Rough figures, taken from calculations and perturbed at random

GaN, P in interstitial configuration, q = +3, wurtzite / approximate r2SCAN / migration barrier (within the (0 0 1) plane): 0.76 eV
GaAs, Zr_Ga + V_Ga complex [-2], zinc-blende / approximate r2SCAN / activation energy for migration (in all three dimensions): 2.39 eV
ZrO2 in P21/c, migration of interstitial H, monoclinic, charge -1 / approximate HSE06 / migration barrier (within the (1 0 0) plane): 2.07 eV
HfSiO4 in I41/amd, F_O bound to a nearest-neighbour O vacancy with charge +3, zircon-type / approximate r2SCAN (remark: The guest and the vacancy have formal charges of one sign, so they may repel, and be kept together only by the definition; The r2SCAN search in 324 sites also met a path whose top is at only about 1.7 eV) / activation energy for migration (in all three dimensions): 1.88 eV
SiC in F-43m, Te_Si–V_Si complex in charge state 0, 3C / approximate r2SCAN (remark: r2SCAN's barrier changed by +0.47 eV from the smaller supercell to the larger, so it may not be converged in the cell's size; The program warned of excitonic_instability at the lowest form or on the highest hop, so an electronic state may not be the lowest; At the highest saddle the closed shell isn't the lowest electronic state) / kinetic barrier to long-range diffusion (in all three dimensions): 5.55 eV
NiSi2 in Fm-3m, vacancy-assisted Mn on Ni sites (with V_Ni), fluorite-type / approximate r2SCAN (remark: The final single points moved r2SCAN's barrier by +0.35 eV, so it depends on the k-points, or on which electronic state a run finds; In r2SCAN the search met a form with two or more host atoms on other elements' sites, 1.5 eV under the path's top; The r2SCAN search in 96 sites also met a path whose top is at only about 3.0 eV) / diffusion barrier (in all three dimensions): 3.38 eV
ZrSiO4, Pd interstitial [+2], zircon-type / approximate r2SCAN / rate-limiting migration barrier (along [0 0 1]): 1.38 eV
TiO2 in I41/amd, +3 state of F_O bound to a nearest-neighbour O vacancy, anatase / approximate r2SCAN (remark: The guest and the vacancy have formal charges of one sign, so they may repel, and be kept together only by the definition; The lowest form's or the saddle's largest moves, in the smaller cell and then in HSE06, add up to over 0.8 Å, so HSE06's value is less sure) / migration barrier (in all three dimensions): 1.16 eV
monoclinic HfO2, Zr_Hf + V_Hf complex with charge -4 / approximate r2SCAN / diffusion barrier (along [0 0 1]): 3.27 eV
GeO2, diffusing S interstitials, q = 0, α-quartz / approximate r2SCAN / migration barrier (along [0 0 1]): 0.86 eV
TiSi2 in Fddd, vacancy-mediated Ni diffusion, C54, on Ti's site, paired with a vacancy of Ti / approximate r2SCAN / hopping barrier for long-range diffusion (along [1 1 0]): 3.77 eV
silicon, vacancy-mediated S_Si (V_Si partner) [+1], unpaired electrons: 1 / approximate r2SCAN (remark: The lowest form's or the saddle's largest moves, in the smaller cell and then in HSE06, add up to over 0.8 Å, so HSE06's value is less sure) / activation energy for migration (in all three dimensions): 2.15 eV
BN, Fe_B–V_B pair [-3], zinc-blende, unpaired electrons: 1 / approximate HSE06 / migration enthalpy (in all three dimensions): 4.32 eV
Y2O3 in Ia-3, interstitial Zn with charge +2, bixbyite / approximate r2SCAN / rate-limiting migration barrier (in all three dimensions): 0.19 eV
wurtzite ZnO, K interstitial in charge state +1 / approximate HSE06 / migration barrier (within the (0 0 1) plane): 0.08 eV
InP, S on P moving with a neighbouring V_P with charge 0, zinc-blende / approximate r2SCAN / migration enthalpy (in all three dimensions): 1.51 eV
zinc-blende AlAs, interstitial Zr in the +1 charge state, unpaired electrons: 3 / approximate r2SCAN (remark: If the spin changes on the way, to 1 unpaired electrons, the barrier in r2SCAN could be as low as 1.82 eV) / diffusion barrier (in all three dimensions): 2.11 eV
CoSi2 in Fm-3m, P migration by the vacancy mechanism, fluorite-type, on Si's site, paired with a vacancy of Si / approximate r2SCAN / migration enthalpy (in all three dimensions): 2.23 eV
C in Fd-3m, mobile interstitial He in the 0 charge state, diamond-cubic / approximate HSE06 / kinetic barrier to long-range diffusion (in all three dimensions): 2.67 eV
SnO2 in P42/mnm, Sr_Sn + V_Sn complex in charge state -6, rutile / approximate r2SCAN (remark: The guest and the vacancy have formal charges of one sign, so they may repel, and be kept together only by the definition) / migration barrier (in all three dimensions): 2.72 eV
Sc2O3, Ca atom at an interstitial site with charge +2, bixbyite / approximate HSE06 / diffusion barrier (in all three dimensions): 2.59 eV
Au, Mn_Au-V_Au pair, fcc / approximate r2SCAN / hopping barrier for long-range diffusion (in all three dimensions): 0.51 eV